Values estimated by a neural network for real and hypothetical materials (not simulated directly)

With ML-r2SCAN, we obtain for ZrV2Pd8 (space group C2/m) a lowest plasma frequency of 1.82 eV. Calculations on the magnesium copper mercury fluoride Mg2CuHgF8 (space group P21/c) with ML-r2SCAN+U+rVV10 yield a Young's modulus of 86 GPa. Calculations on K3Ba4SrAs4Pd4 (space group P3m1) with ML-r2SCAN+rVV10 yield an interband ε2 (2 eV) of 7.4. Calculations on AgTiPSe5 (space group P1) with ML-r2SCAN+rVV10 shifted to the HSE06 gap yield an onset of direct absorption at 10 per μm of 1.83 eV. With ML-r2SCAN, we obtain for LaAl13ZnSi4Pt2 (space group P63/mmc) a lowest plasma frequency of 3.25 eV. With ML-r2SCAN, we obtain for the silver thorium fluoride Ag2ThF6 (space group P-62m) a Debye temperature of 246 K. Calculations on Fm-3m MgSe(100) on Fm-3m PbS(100) with ML-r2SCAN+rVV10 with HSE06 band edges yield a conduction offset (film less substrate) of 1.34 eV. Calculations on Y2Au2Ag (space group Cm) with ML-r2SCAN yield an elastic constant (C12) of 77 GPa. With ML-r2SCAN, we obtain for the tantalum indium arsenide Ta7InAs2 (space group P4/mmm) a reflectance (450 nm) of 50.4 %. Calculations on Pr15Mn2Al3Si6Ge4 (space group P2/c) with ML-r2SCAN yield a bulk over shear modulus of 1.58. Calculations on intermetallic Mn2AgFeGa (space group P21/m) with ML-r2SCAN yield a least unscreened plasma energy over polarisations of 2.85 eV. Calculations on Ti3ZnPt3SiGe4 (space group R3m) with ML-r2SCAN yield a Young's modulus of 132 GPa.